Estimates, from a fitted model

For each compound: ML-estimated point of fusion [K]; ML-estimated heat of formation [eV/at.]; ML-estimated modulus of compression [GPa]; ML-estimated Debye temperature [K]
NBr₄BrF₂ 270 -0.11 8.6 120
SrTlI3 759 -1.41 15.8 110
K₇LaSi₆Ag₂Se₁₈ 970 -1.01 21.1 180
Na₂AlF₅ 1074 -3.53 45.7 440
YbI5C5O3 712 -0.64 11.5 130
aluminum monoselenide 1375 -0.98 30.1 240
RhB₂ 1771 -0.26 260 590
Ca₀.₉Ni₀.₁F₂ 1542 -4.00 85 510
K₆Y₃Si₂Br₂₃ 748 -1.83 13.8 140
Gd₃In₅ 1525 -0.62 62 190
K₀.₁₂Cs₀.₈₈Cl 877 -2.29 17.7 160
indium(III) chloride 681 -1.40 13.4 170
Cs₃LaSi₃Br₁₂Cl₆ 557 -1.61 9.7 120
La₃SbCl₁₄ 774 -2.10 26.0 190
RbCaBr3 970 -2.29 17.7 160
Ga₄C 817 0.01 88 360